Machine-learned estimates follow: all values approximate what the named method would give, and none is a calculation or measurement. Some random noise has been added.

With the surrogate r2SCAN functional, the minimum segregation energy (interface minus semiconductor interior, at the most favourable site) for an interface between Zr2Si and Si(111) containing a substitutional Bi atom (remark: an idealized interface) works out to about -0.91 eV.
The best-site segregation energy (interface minus semiconductor interior) obtained with surrogate r2SCAN for B on a host lattice site at the interface of Tl on SiGe(001) (remark: an idealized interface) is about -0.2 eV.
For a single H interstitial at the boundary between Ge(111) and a film of ScGe (remark: an idealized interface), the dopant segregation energy (best interface site relative to the semiconductor interior, negative if the interface is preferred) expected from surrogate r2SCAN is about -1.71 eV.
Property: segregation energy per dopant atom; system: an extra Pt atom between lattice sites located at the Si(001)/amorphous Sc0.8Y0.2O1.5 boundary (remark: an idealized interface; a learned potential made the glass); surrogate r2SCAN value: -0.72 eV.
The surrogate r2SCAN dopant segregation energy for an extra Ni atom between lattice sites located at the Si(001)/amorphous HfTiO4 boundary (remark: an idealized interface; a learned potential made the glass) is 0.2 eV.
Evaluating the dopant segregation energy (positive if the dopant prefers the semiconductor interior to every interface site) for the EuSi2 (ThSi2 type)/Ge(110) interface with the Sn-on-Ge substitution (remark: an idealized interface) with surrogate r2SCAN gives -0.1 eV.
The value we adopt for the surrogate r2SCAN segregation energy of one Cr atom in an interstitial position at the buried interface of PtSn2 (relaxed from COD 1539835)-covered Si(001) (remark: an idealized interface) is -2.13 eV.
The surrogate r2SCAN value of the energy of segregation (dopant at the optimal interface site minus dopant in the semiconductor) for Hf at an interstitial site at the interface of Si(001) with an overlayer of YPd3 (remark: an idealized interface) is -2.37 eV.
Surrogate r2SCAN | ScGe on SiGe(001) with a single Pt interstitial at the interface (remark: an idealized interface) | best-site segregation energy | -1.74 eV
For an extra Ni atom between lattice sites at the boundary between SiGe(001) and a film of ErSi (remark: an idealized interface), the surrogate r2SCAN minimum segregation energy (interface minus semiconductor interior, at the most favourable site) is -1.7 eV.
Turning to Bi at a site normally held by Si located at the SiGe3(001)/amorphous Dy0.6Hf0.4O1.7 boundary (remark: an idealized interface; a learned potential made the glass), the surrogate r2SCAN segregation energy per dopant atom amounts to -2.9 eV.
In the case of interstitial Co at the plane of contact between Hf5Si3 (Mn5Si3 type) and SiGe(110) (remark: an idealized interface), the segregation energy per atom (most stable interface position minus a position inside the semiconductor) from surrogate r2SCAN is -2.41 eV.
Surrogate r2SCAN | an interface between BaSi (relaxed from COD 2311051) and Ge(111) containing In occupying one Ge site (remark: an idealized interface) | best-site segregation energy | -1.1 eV
The value we adopt for the surrogate r2SCAN interface segregation energy of the Ti interstitial at the Si(001) face beneath a layer of Ta2Ni (remark: an idealized interface) is -2.0 eV.
Within the surrogate r2SCAN approximation, the bulk-to-interface segregation energy for Pt2Ga3 (relaxed from COD 7221119) on Si(111) with one vanadium atom in an interstitial position at the interface (remark: an idealized interface) takes the value -1.5 eV.
The predicted interfacial dopant segregation energy for a single Mo interstitial at the K/Si(001) interface (remark: an idealized interface), using surrogate r2SCAN, is -0.4 eV.
Note that the surrogate r2SCAN best-site segregation energy for an interface between Sn and Si(111) containing one Ag atom in an interstitial position (remark: an idealized interface) is -2.8 eV.
